Estimated by a model fitted to DFT

Calculations on NiSi(011) [Pnma] on CaO(100) [Fm3̄m] with estimated r²SCAN+rVV10 (remark: this method failed a lab check: work of separation) yield an interface separation energy of 1.51 J m⁻². With estimated r²SCAN+rVV10, we obtain for Pm-3m LuMg(100) on Fm-3m VN(100) an interface separation energy of 2.58 J m⁻². With estimated r²SCAN+rVV10, we obtain for P6/mmm ThNi2(10-11) on Cmcm ZrSi(001) an interface separation energy of 3.02 J m⁻². Calculations on Ta(110)/Si-terminated X1 oxyorthosilicate-structured La₂SiO₅(010) with estimated r²SCAN+rVV10 (remark: this method failed a lab check: a work of adhesion's change between two substrates) yield a work of interfacial separation per unit area of 1.38 J m⁻². With estimated r²SCAN+rVV10, we obtain for VTc(111) [Pm3̄m] on Er(0001) [P6₃/mmc] an interface separation energy of 3.95 J m⁻². With estimated r²SCAN+rVV10, we obtain for Fd-3m LaNi2(100) on I4/m Nb5Se4(100) an interface separation energy of 1.45 J m⁻². Calculations on V₂O₅(001) [P2₁/m] on WS₂(0001) [P6₃/mmc] with estimated r²SCAN+rVV10 yield an interface separation energy of 0.21 J m⁻². With estimated r²SCAN+rVV10, we obtain for LiI(100) [Fm3̄m] on TiCoSb(110) [F4̄3m] an interface separation energy of 0.64 J m⁻². With estimated r²SCAN+rVV10, we obtain for Cu₃Al(021) [Pmmn] on AlInN₂(010) [Pmc2₁] [wurtzite (10-10)] (remark: this method failed a lab check: work of separation) an interface separation energy of 2.08 J m⁻². Calculations on Si(111) [Fd3̄m] on RbBr(100) [Fm3̄m] with estimated r²SCAN+rVV10 yield an interface separation energy of 0.38 J m⁻². Calculations on CuAl(001) [C2/m] on V₃Si(110) [Pm3̄n] with estimated r²SCAN+rVV10 yield an interface separation energy of 4.05 J m⁻². With estimated r²SCAN+rVV10, we obtain for Co(110) [Fm3̄m] on Ti(101̄0) [P6₃/mmc] an interface separation energy of 5.39 J m⁻². Calculations on Yb(111) [Fm3̄m] on YH₂(111) [Fm3̄m] with estimated r²SCAN+rVV10 yield an interface separation energy of 1.52 J m⁻². With estimated r²SCAN+rVV10, we obtain for LaCuO₃(112̄0) [R3̄c] on Ba₄Sb₂O(001) [I4/mmm] (remark: this method failed a lab check: work of separation) an interface separation energy of 1.63 J m⁻². Calculations on ZrB₁₂(111) [Fm3̄m] on BaF₂(111) [Fm3̄m] with estimated r²SCAN+rVV10 (remark: this method failed a lab check: work of separation) yield an interface separation energy of 0.7 J m⁻². With estimated r²SCAN+rVV10, we obtain for Sr₂TiO₄(001) [I4/mmm] on PbTiO₃(110) [Pm3̄m] an interface separation energy of 1.02 J m⁻². Calculations on Pbcn Mo2C(111) on P-3m1 SiTe2(01-11) with estimated r²SCAN+rVV10 yield an interface separation energy of 3.02 J m⁻². Calculations on RuAl(110)/C49-structured HfSi₂(111) with estimated r²SCAN+rVV10 (remark: this method has passed no lab check, and failed one on pairs that react) yield a work of interfacial separation per unit area of 4.15 J m⁻². With estimated r²SCAN+rVV10, we obtain for Cmcm Hf3AlN(001) on Cmcm ZrSi2(021) an interface separation energy of 2.94 J m⁻². With estimated r²SCAN+rVV10, we obtain for Al(110) [Fm3̄m] on YAg(100) [Pm3̄m] an interface separation energy of 2.49 J m⁻². Calculations on R3m NiS(11-20) on Fd-3m LaNi2(110) with estimated r²SCAN+rVV10 yield an interface separation energy of 3.22 J m⁻². With estimated r²SCAN+rVV10, we obtain for TaB₂(0001) [P6/mmm] on Na₂Te(111) [Fm3̄m] (remark: this method failed a lab check: work of separation) an interface separation energy of 0.78 J m⁻². Calculations on LuIr₂(110) [Fd3̄m] on CoPt(101) [P4/mmm] with estimated r²SCAN+rVV10 yield an interface separation energy of 3.62 J m⁻². Calculations on R-3m Ca2Pt3O8(0001) on I-42m Cu2CdSiTe4(103) with estimated r²SCAN+rVV10 yield an interface separation energy of 0.53 J m⁻². With estimated r²SCAN+rVV10, we obtain for ScAl₃(110) [Pm3̄m] on K₃As(0001) [P6₃/mmc] (remark: this method failed a lab check: work of separation) an interface separation energy of 0.68 J m⁻². With estimated r²SCAN+rVV10, we obtain for TmAu(110) [Pm3̄m] on Nb₂Se₃(101̄) [P2₁/m] an interface separation energy of 1.82 J m⁻². Calculations on ThSe(100) [Fm3̄m] on SrTe(100) [Fm3̄m] with estimated r²SCAN+rVV10 (remark: this method failed a lab check: work of separation) yield an interface separation energy of 0.4 J m⁻². Calculations on RhSi(111) [P2₁3] on Mn₂Au(001) [I4/mmm] with estimated r²SCAN+rVV10 yield an interface separation energy of 3.63 J m⁻². With estimated r²SCAN+rVV10, we obtain for Si₂N₂O(100) [Cmc2₁] on SiGe(110) [F4̄3m] an interface separation energy of 2.93 J m⁻². With estimated r²SCAN+rVV10, we obtain for Pd₂Si(101̄0) [P6̄2m] on ZrO₂(110) [Fm3̄m] (remark: this method failed a lab check: work of separation) an interface separation energy of 1.64 J m⁻². With estimated r²SCAN+rVV10, we obtain for Rh(111)/TiO₂(110) (brookite type) (remark: this method failed a lab check: a work of adhesion's change between two substrates) a work of interfacial separation per unit area of 1.23 J m⁻². With estimated r²SCAN+rVV10, we obtain for P2/c ScTaO4(110) on F-43m LiAlSi(110) an interface separation energy of 0.93 J m⁻².